Machine-learning estimates, not calculations

crystal  space group  system  theory  result
4H-SiC  P63mc  P on C's site next to a vacancy of C  ML-predicted HSE  association energy (energy cost of separating the pair) for neutral defects 1.81 eV
alpha-Al2O3  R-3c  Hf on Al's site next to interstitial Fe  estimated HSE  association energy (energy cost of separating the pair) for Hf_Al^{+} + Fe_i^{3+} -> (Hf_Al–Fe_i)^{4+} -1.27 eV